Estimated by a model fitted to DFT

hexagonal ZrNi$_3$(10$\bar{1}$1) covered by α-Ta(100)
functional: estimated r2SCAN+rVV10
work of separation: 5.46 J m-2

orthorhombic InPO$_4$(011) covered by tetragonal BaO$_2$(001)
functional: estimated r2SCAN+rVV10
work of separation: 0.63 J m-2

defect chalcopyrite ZnAl$_2$Se$_4$(100) covered by L12 NbRh$_3$(100)
functional: estimated r2SCAN+rVV10
remark: this method failed a lab check: work of separation
work of separation: 2.24 J m-2

tetragonal Hf$_2$Ge(112) covered by rhombohedral Bi(0001)
functional: estimated r2SCAN+rVV10
work of separation: 1.89 J m-2

tetragonal Ta$_4$N$_5$(100) covered by hexagonal Ti$_3$Se$_4$(11$\bar{2}$0)
functional: estimated r2SCAN+rVV10
work of separation: 1.36 J m-2

rhombohedral RbLuSe$_2$(10$\bar{1}$4) covered by antiperovskite Ti$_3$AlC(110)
functional: estimated r2SCAN+rVV10
remark: this method failed a lab check: work of separation
work of separation: 1.65 J m-2

cubic K$_2$SiF$_6$(110) covered by tetragonal Mo$_5$Si$_3$(110)
functional: estimated r2SCAN+rVV10
remark: this method failed a lab check: work of separation
work of separation: 0.43 J m-2

tetragonal KN$_3$(100) covered by β-Mg$_2$Si(110)
functional: estimated r2SCAN+rVV10
work of separation: 0.72 J m-2

tetragonal BaHI(001) covered by tetragonal Ir$_3$Si(001)
functional: estimated r2SCAN+rVV10
remark: this method failed a lab check: work of separation
work of separation: 0.83 J m-2

cubic V$_3$Sb(111) covered by hexagonal NbSe$_2$(0001)
functional: estimated r2SCAN+rVV10
work of separation: 2.35 J m-2

cubic PbS(110) covered by tetragonal Mo$_2$N(001)
functional: estimated r2SCAN+rVV10
remark: this method failed a lab check: work of separation
work of separation: 1.55 J m-2

Pm-3m LuPd(100) on C2221 Y3TaO7(010)
functional: estimated r2SCAN+rVV10
remark: this method failed a lab check: work of separation
work of separation: 1.49 J m-2

MAX-phase V$_2$GaC(0001) covered by tetragonal TiAlN$_2$(001) [rock salt (100)]
functional: estimated r2SCAN+rVV10
work of separation: 3.45 J m-2

tetragonal Nb$_5$Te$_4$(100) covered by cubic HoTl(110)
functional: estimated r2SCAN+rVV10
work of separation: 1.06 J m-2

tetragonal CuAlSe$_2$(110) covered by B3 BeTe(110)
functional: estimated r2SCAN+rVV10
work of separation: 1.18 J m-2

Sb(0001)–Si-terminated La$_2$SiO$_5$(010) (X1 oxyorthosilicate type) interface
functional: estimated r2SCAN+rVV10
remark: this method failed a lab check: a work of adhesion's change between two substrates
work of separation: 0.32 J m-2

hexagonal Ti$_3$Se$_4$(10$\bar{1}$0) covered by tetragonal Pd$_4$S(001)
functional: estimated r2SCAN+rVV10
work of separation: 2.36 J m-2

F-43m BAs(111)B on R-3m Al4C3(0001)
functional: estimated r2SCAN+rVV10
work of separation: 1.89 J m-2

F-43m BeTe(100) on Pnnm OsP2(101)
functional: estimated r2SCAN+rVV10
work of separation: 1.67 J m-2

cubic RuSi(110) covered by tetragonal Ti$_5$Si$_4$(101)
functional: estimated r2SCAN+rVV10
remark: this method failed a lab check: work of separation
work of separation: 4.01 J m-2

P6422 TaSi2(0001) on P6/mmm HfB2(0001)
functional: estimated r2SCAN+rVV10
work of separation: 5.23 J m-2

P42/mnm Ti2N(110) on P21/m TaS3(10-1)
functional: estimated r2SCAN+rVV10
work of separation: 3.66 J m-2

tetragonal TiGa$_3$(112) covered by orthorhombic NiSi(001)
functional: estimated r2SCAN+rVV10
work of separation: 2.65 J m-2

orthorhombic InGaN$_2$(010) [wurtzite (10-10)] covered by cubic InAs(111)A
functional: estimated r2SCAN+rVV10
work of separation: 1.32 J m-2

cubic ZnTe(110) covered by monoclinic CuAl(11$\bar{2}$)
functional: estimated r2SCAN+rVV10
remark: this method failed a lab check: work of separation
work of separation: 1.02 J m-2

fluorite-type RaF$_2$(111) covered by α-GaGeTe(0001)
functional: estimated r2SCAN+rVV10
work of separation: 0.52 J m-2

Fm-3m Pt(110) on P6/mmm YB2(11-20)
functional: estimated r2SCAN+rVV10
work of separation: 5.31 J m-2

body-centered cubic K(111) covered by tetragonal FeNi(001)
functional: estimated r2SCAN+rVV10
work of separation: 0.92 J m-2

cubic Cu$_3$Au(111) covered by B2 ThTe(111)
functional: estimated r2SCAN+rVV10
work of separation: 2.78 J m-2

Pm-3m Ti3AlN(100) on P63/mmc Cd(10-11)
functional: estimated r2SCAN+rVV10
work of separation: 2.09 J m-2

orthorhombic perovskite SrRuO$_3$(010) covered by orthorhombic Ir$_3$Si$_4$(100)
functional: estimated r2SCAN+rVV10
work of separation: 3.6 J m-2

body-centered cubic Na(100) covered by orthorhombic Nb$_3$B$_4$(001)
functional: estimated r2SCAN+rVV10
work of separation: 1.23 J m-2